Neural-network predictions (not first-principles results).

NaPdPS₄ (space group I4/mcm), evaluated at temperature T = 300 K | ML-r2SCAN | phonon thermal conductivity of the isotopically pure crystal 1.71 W/m·K
Gd₃ErO₆ (space group Ia3̄), temperature: 300 | ML-r2SCAN | direction-averaged phonon thermal conductivity of the isotopically pure crystal at 300 K from the Boltzmann transport equation with r2SCAN 10.3 W/m·K
K2SnAs2 (space group Ibam), at 300 K | ML-r2SCAN | phonon thermal conductivity of the isotopically pure crystal 0.98 W/m·K
K2Ga4O7 (space group P21/c), at 300 K | ML-r2SCAN | phonon thermal conductivity of the isotopically pure crystal 1.69 W/m·K
SnCuTeS (space group P2₁/c) | ML-r2SCAN+rVV10 | direction-averaged phonon thermal conductivity of the isotopically pure crystal at 300 K from the Boltzmann transport equation with r2SCAN 1.17 W/m·K
CsPt₂Se₃ (space group R3̄m), temperature: 300 | ML-r2SCAN | direction-averaged phonon thermal conductivity of the isotopically pure crystal at 300 K from the Boltzmann transport equation with r2SCAN 2.41 W/m·K
K₂LiNbS₄ (space group P4̄2m), evaluated at temperature T = 300 K | ML-r2SCAN+rVV10 | phonon thermal conductivity of the isotopically pure crystal 0.71 W/m·K
Na₃La₃GeTe₈ (space group P1̄), temperature: 300 | ML-r2SCAN | direction-averaged phonon thermal conductivity of the isotopically pure crystal at 300 K from the Boltzmann transport equation with r2SCAN 0.52 W/m·K
MnCO₃ (space group R3̄c), evaluated at temperature T = 300 K | ML-r2SCAN+U | phonon thermal conductivity of the isotopically pure crystal 6.6 W/m·K
CaCu₃Ga₂As₂O₁₂ (space group Pn3̄), evaluated at temperature T = 300 K | ML-r2SCAN | phonon thermal conductivity of the isotopically pure crystal 9.2 W/m·K
Ba₂Mn₆O₉ (space group Fdd2) | ML-r2SCAN | direction-averaged phonon thermal conductivity of the isotopically pure crystal at 300 K from the Boltzmann transport equation with r2SCAN 2.38 W/m·K
BaTiV2O8 (space group C2/c), at 300 K | ML-r2SCAN | phonon thermal conductivity of the isotopically pure crystal 1.73 W/m·K
Zn₄Fe₂O₇ (space group C222₁), evaluated at temperature T = 300 K | ML-r2SCAN+U | phonon thermal conductivity of the isotopically pure crystal 15.3 W/m·K
Cs₃AcTe₃ (space group R3̄m) | ML-r2SCAN+rVV10 | direction-averaged phonon thermal conductivity of the isotopically pure crystal at 300 K from the Boltzmann transport equation with r2SCAN 0.65 W/m·K
MgSnN₂ (space group I4̄2d), evaluated at temperature T = 300 K | ML-r2SCAN | phonon thermal conductivity of the isotopically pure crystal 56 W/m·K
Ca₂TiO₄ (space group Fd3̄m), evaluated at temperature T = 300 K | ML-r2SCAN+U | phonon thermal conductivity of the isotopically pure crystal 12.9 W/m·K
Cd₂Sn₂As₃P (space group C2) | ML-r2SCAN+rVV10 | direction-averaged phonon thermal conductivity of the isotopically pure crystal at 300 K from the Boltzmann transport equation with r2SCAN 8.4 W/m·K
Ag₂BeGeS₄ (space group C222₁) | ML-r2SCAN | direction-averaged phonon thermal conductivity of the isotopically pure crystal at 300 K from the Boltzmann transport equation with r2SCAN 0.81 W/m·K
CuPO₄ (space group P1̄), temperature: 300 | ML-r2SCAN | direction-averaged phonon thermal conductivity of the isotopically pure crystal at 300 K from the Boltzmann transport equation with r2SCAN 8.8 W/m·K
Na3LiMo2O8·6H2O (space group R3c), at 300 K | ML-r2SCAN | phonon thermal conductivity of the isotopically pure crystal 1.29 W/m·K
FeZr₆Cl₁₄ (space group Cmce), evaluated at temperature T = 300 K | ML-r2SCAN+rVV10 | phonon thermal conductivity of the isotopically pure crystal 1.46 W/m·K
MgVZnGaN4 (space group I-4), at 300 K | ML-r2SCAN | phonon thermal conductivity of the isotopically pure crystal 42 W/m·K
RbNaO₄ (space group P222₁), evaluated at temperature T = 300 K | ML-r2SCAN | phonon thermal conductivity of the isotopically pure crystal 0.90 W/m·K
CsLi₂(SH)₃ (space group C222), evaluated at temperature T = 300 K | ML-r2SCAN | phonon thermal conductivity of the isotopically pure crystal 1.06 W/m·K